As1 H1 O5 Zn2 (P-1) by ML-DFT (r2SCAN) → VB1–VB2 splitting 0.068 eV
Fe2 K2 O7 P2 (P321) by ML-r2SCAN+U shifted to the HSE06 gap → 589 nm refractive index 1.64
Br4 Cs1 Re1 (Ama2) by ML-r2SCAN+rVV10 shifted to the HSE06 gap → 589 nm refractive index 2.17
Fe1 Ir3 Mg2 Si4 (P-4m2) by ML-DFT (r2SCAN) → average imaginary part of the interband relative permittivity (800–2500 nm) 40.4
Al8 Cu2 Nb4 Pd8 Sn1 (Cmmm), neutral V_{Pd}, Pd-rich regime by ML-DFT (r2SCAN) → E_f (unrelaxed) 1.95 eV
Eu4 Mg3 Zn1 (P4/mmm) by ML-DFT (r2SCAN) → R(450 nm) 51.8 %
Al1 F6 Rb3 (Fm-3m) by ML-DFT (r2SCAN) → modulus of hydrostatic compression 39 GPa
non-crystalline ZrO2-Al2O3-La2O3 (molar ratio 65.8:22.8:11.4) by ML-r2SCAN+rVV10 (remark: a learned potential made the glass) → ⟨CN_cation⟩ 5.94
Ca2Hg7 (P-3m1) by ML-DFT (r2SCAN) → calculated density 10.9 g/cm³
Ag1 Mg3 O6 (P2/m) by ML-DFT (r2SCAN) → frequency ω of the strongest infrared-active mode 503 cm⁻¹
Ca1 In1 Mn1 S2 Se2 (Pna21), 300 K by ML-DFT (r2SCAN) → heat-capacity-weighted anharmonic linewidth-to-frequency ratio in percent 3.87
Hf(0001)/Sc-terminated ScB2(0001) (aluminium diboride type) by ML-r2SCAN+rVV10 → interfacial distance 2.79 Å